Within ML-r²SCAN, Nb2Zn11Cr12Ga3Au8 (space group Fmmm) is found to have a reflectance (633 nm) of 57.4 %.
rhombohedral Ca15Y6Ag6Sb3P4 (space group R3) was studied in ML-r²SCAN, where its volume equals 28.3 Å³ per atom.
orthorhombic BaNi2In5 (space group Immm) was studied in ML-r²SCAN, where its absorption of a small sphere in water (700 to 1350 nm) equals 4.57 μm²/μm³.
Ca3Nd2NpN6 (space group C2/m) was studied in ML-r²SCAN, where its distance to the next valence band of its spin equals 0.209 eV.